Estimates, from a fitted model

Columns: ML-estimated band-gap energy [eV]; ML-estimated compression modulus [GPa]; ML-estimated formation enthalpy [eV/atom]
LaSc2BiO6 (lanthanum scandium bismuth oxide) (Pnma) is 3.2, 145, -3.17
CuGa0.9In0.1Se2 (copper gallium indium selenide) (I-42d) is 1.6, 65, -0.57
Ba2AsPSe5 is 1.8, 28.4, -1.16
Zn2CdBi2Ir4S12 is 1.1, 83, -0.53
Cs2.91K0.09VS4 (cesium potassium vanadium sulfide) is 2.4, 17.4, -1.34
Ag2VGeO5 (P4/nmm) is 2.1, 92, -1.53
Dy2Tl4Si2Te6S3 is 1.2, 27.6, -0.80
Na6CdTe4 (sodium cadmium telluride) is 2.4, 22.0, -0.96
Ba5ZnGa6Se15 (barium zinc gallium selenide) is 2.6, 35.8, -1.40
Ge0.8Si0.2C is 2.7, 194, 0.08
Sn0.3Te0.28Pb0.72Se0.7 is 0.09, 47.2, -0.43
LaNdCrFeO6 is 1.8, 169, -2.97
EuAg2GeSe4 is 1.8, 40.2, -0.79
Hg0.98Eu0.02S (mercury europium sulfide) is 1.8, 32.1, -0.30
SrCaNb2O7 (strontium calcium niobium oxide) is 3.8, 112, -3.17
Rb3Sb0.7Bi1.3Cl9 is 2.7, 16.3, -1.55
KSrP0.05As0.95Se4 (Pnma) is 2.0, 20.7, -1.04
Cs0.5Rb0.5CuBr3 (cesium rubidium copper bromide) is 1.7, 14.3, -1.15
Sc2CdSi2Te8 is 0.8, 32.0, -0.69
Te2N2O9 (Cc) is 3.4, 26.0, -0.63
Cs4Li0.05Hg0.95Se4HO0.5 is 1.7, 14.9, -0.97
Cs1.9Li0.1AgBiBr6 is 2.1, 23.7, -1.26
Ba1.2Ca0.8Fe2LiN3 is 0.75, 73, -0.70
AgAl0.9Ga0.1Te2 (silver aluminum gallium telluride) is 2.1, 43.6, -0.42
Ta3Cl8 (tantalum chloride) (R-3m) is 1.2, 25.8, -1.44
Sn0.99Ta0.01O2 (tin tantalum oxide) is 3.9, 211, -2.01
HgBr0.95I0.05 is 2.6, 16.5, -0.52
Cd0.3645Ni0.0405Sr0.336Ba0.259F2 is 6.1, 63, -3.46
BaMn2As2InSb is 0.41, 43.5, -0.61
EuLu2Te4 (europium lutetium telluride) is 1.2, 42.5, -1.59
Cs2ZnBi2O5 (cesium zinc bismuth oxide) is 3.0, 34.5, -1.49
BaLa2Ti2.1Zr0.9O10 is 3.5, 121, -3.59